Estimated by a model fitted to DFT

| formula | symmetry | case | method | remark | result |
|---|---|---|---|---|---|
| HfSiO4 | I41/amd | Zn atom occupying a Hf site paired with the O vacancy | ML-predicted HSE06 | - | binding energy (positive if they attract) (Zn_Hf(-2) + v_O(-2) → Zn_Hf–v_O(-4)) -0.7 eV |
| α-quartz SiO2 | - | Na replacing a Si atom next to P on the Si site | ML-HSE06 | - | binding energy of the pair in charge state +2 0.31 eV |
| germanium | - | 1NN complex of the Fe_i defect with As substituting for Ge | ML-estimated HSE06 | - | binding energy of the +2 complex -0.28 eV |
| WC-type TaN | - | substitutional C on the Ta sublattice diffusing with a Ta vacancy | estimated r2SCAN | - | diffusion barrier 3.23 eV |
| LiTaO3 | R3c | interstitial S atom in charge state -2, rhombohedral | surrogate HSE06 | - | migration barrier 1.21 eV |
| rutile GeO2 | - | Be-on-Ge substitution in the first coordination shell of B on the Ge sublattice | ML-predicted HSE06 | - | Fermi-level-dependent binding energy at the valence band's top 1.07 eV |
| cubic Sc2O3 | - | vacancy left by a missing Sc atom and La occupying one Sc site side by side | ML-predicted HSE06 | - | binding energy of the pair in charge state +1 0.85 eV |
| Pt | Fm-3m | As migration by the vacancy mechanism, fcc, on Pt's site, paired with a vacancy of Pt | estimated r2SCAN | - | diffusion barrier 0.78 eV |
| periclase (MgO) | - | nearest-neighbor pair of Zn on the Mg site and a Be_Mg substitution | ML-estimated HSE06 | shallow levels aren't counted | -1/-2 level, VBM-referenced 6.32 eV |
| BeO | P63mc | As migration by the interstitial mechanism, wurtzite, charge -1 | ML-r2SCAN | - | diffusion barrier 1.36 eV |
| 4H-SiC | P63mc | C_i interstitial beside Cu on the C site | ML-HSE06 | shallow levels aren't counted | ε(+1/0) referenced to the valence band edge 1.44 eV |
| wurtzite AlN | P63mc | single Sn atom replacing Al as a nearest neighbour of the Nb-on-Al substitution | ML-predicted HSE06 | - | binding energy of the pair in charge state -2 0.8 eV |
| 2H-WS2 | - | Al on W's site next to a vacancy of S | ML-predicted HSE06 | - | pair binding energy at total charge -2 0.46 eV |
| monoclinic HfO2 | - | extra Li atom between lattice sites paired with an interstitial H atom at nearest-neighbour distance | estimated HSE06 | shallow levels aren't counted | 0/-2 thermodynamic level (from VBM) 5.69 eV |
| zinc-blende GaAs | - | Cu on the Ga sublattice as a nearest neighbour of Mn on the Ga sublattice | estimated HSE06 | - | binding energy (positive if they attract) (Cu_Ga(-2) + Mn_Ga(-1) → Cu_Ga–Mn_Ga(-3)) -0.53 eV |
| hexagonal La2O3 | P-3m1 | Mo occupying one La site and Mo at a site normally held by La on neighbouring sites | ML-estimated HSE06 | - | binding energy of the complex formed via Mo_La(+2) + Mo_La(+2) → Mo_La–Mo_La(+4) 0.25 eV |
| alpha-Al2O3 | R-3c | S on O's site next to a vacancy of Al | ML-predicted HSE06 | shallow levels aren't counted | ε(+5/+4) − E_V 0.08 eV |
| zinc-blende SiGe | F-43m | one Cu atom in an interstitial position paired with a single As atom replacing Si at nearest-neighbour distance, an ordered alloy | ML-predicted HSE06 | - | charge-neutral pair binding energy 0.7 eV |
| cubic InP | F-43m | Cl substituting for P and Ti on the In sublattice on neighbouring sites | estimated HSE06 | shallow levels aren't counted | ε(+1/0) referenced to the valence band edge 1.23 eV |
| ZnS | - | Hf interstitial, q = +3, zinc-blende | estimated HSE06 | - | migration barrier 1.48 eV |
| InGaZnO4 | P2/m | first-neighbour pair formed by a single Ti atom replacing Ga and Li at a site normally held by Zn, an ordered alloy | surrogate HSE06 | - | neutral-state association energy 2.88 eV |
| Y2O3 | Ia-3 | migration of interstitial P, bixbyite, charge +1 | estimated HSE06 | - | migration barrier 1.65 eV |
| ZrO2 | P42/nmc | W interstitial [+6], tetragonal | surrogate r2SCAN | - | diffusion barrier 3.03 eV |
| wurtzite GaN | P63mc | Ni at an interstitial site in the first coordination shell of a single W atom replacing Ga | ML-predicted HSE06 | shallow levels aren't counted | E(+1/0) − E_VBM 2.7 eV |
| diamond cubic Si | Fd-3m | one Re atom in place of a host Si atom and As on the Si sublattice on neighbouring sites | ML-predicted HSE06 | shallow levels aren't counted | transition level above valence band (+1/0) 0.88 eV |
| HfZrO4 | Pc | O interstitial directly beside Si substituting for Hf, an ordered alloy | ML-estimated HSE06 | - | binding energy (attraction positive) for Si_Hf(0) + O_i(-2) → Si_Hf–O_i(-2) 0.92 eV |
| h-BN | - | antimony replacing a boron atom next to a tin atom occupying a boron site | ML-estimated HSE06 | - | equilibrium binding energy at the conduction band's bottom -0.26 eV |
| β-Ga2O3 | - | Cu on the Ga site next to substitutional Sc on the Ga sublattice | estimated HSE06 | - | defect-pair binding energy for Cu_Ga(-2) + Sc_Ga(0) → Cu_Ga–Sc_Ga(-2) 0.11 eV |
| cubic In2O3 | - | 1NN complex of Cl at an interstitial site with one Cu atom in an interstitial position | ML-estimated HSE06 | shallow levels aren't counted | ε(+2/0) measured down from the conduction band edge 0.03 eV |
| LaAlO3 | - | Zr interstitial carrying total charge +4, rhombohedral | estimated HSE06 | - | migration enthalpy 2.73 eV |
| wurtzite ZnO | P63mc | nearest-neighbour pair of Si occupying one O site and interstitial Na | ML-predicted HSE06 | - | energy lowering upon pairing, Si_O(+2) + Na_i(+1) → Si_O–Na_i(+3) -0.4 eV |
| cuprite Cu2O | - | complex of N in place of one O atom and the Cu vacancy | surrogate HSE06 | - | binding energy, neutral complex from neutral partners 1 eV |